compound & space group & method & real part of the refractive index \\
\hline
Mo1 O6 Rb1 Sb1 & No. 76 & ML-HSE06 & 1.9 \\
F6 Fr2 Ge1 & No. 225 & ML-HSE06 & 1.44 \\
As2 Ba2 O9 Ti1 & No. 11 & ML-HSE06 & 1.8 \\
Ag2 Cd1 Ga2 Hg3 S8 & No. 1 & ML-HSE06 & 2.5 \\
Fe1 Rh1 S3 & No. 167 & ML-HSE06 & 4.2 \\
Ca1 Cu2 Ge1 S3 Te1 & No. 26 & ML-HSE06 & 2.6 \\
As1 Mg2 P3 Si2 & No. 5 & ML-r2SCANh, of the electrons alone, at long wavelengths & 2.8 \\
F25 Na7 Ni6 Sb2 & No. 63 & ML-HSE06 & 1.50 \\
Cd1 Mg1 S2 & No. 115 & ML-HSE06 & 2.1 \\
O15 Sr5 Ta4 & No. 15 & ML-HSE06 & 2.0 \\
BaMgSi & Pnma & ML-r²SCAN & 4.3 \\
O6 Pd1 Ti2 & No. 12 & ML-r2SCAN+U+rVV10 and HSE06 & 2.6 \\
Cr1 F4 Tl1 & No. 15 & ML-HSE06 & 1.7 \\
Ge1 K4 O4 & No. 14 & ML-HSE06 & 1.58 \\
Bi12 O20 Sr1 & No. 5 & ML-HSE06 & 2.3 \\
Ca1 K2 S4 Th1 & No. 4 & ML-HSE06 & 2.0 \\
O4 Sn2 Ti1 & No. 135 & ML-HSE06 & 2.4 \\
Na5OsO6 & C2/m & ML-r2SCAN and HSE06 & 2.0 \\
B4 Lu1 O12 Sc3 & No. 155 & ML-r²SCAN & 1.9 \\
LaMoF4 & C2/c & ML-HSE06 & 1.8 \\
La2 O7 S1 Zr1 & No. 57 & ML-r2SCAN+U+rVV10 and HSE06 & 1.9 \\
I4 Rb2 Zn1 & No. 62 & ML-r2SCAN and r2SCAN+rVV10 & 1.8 \\
Co1 Mn2 O5 & No. 55 & ML-HSE06 & 2.6 \\
F4 I1 Tl1 & No. 140 & ML-HSE06 & 1.7 \\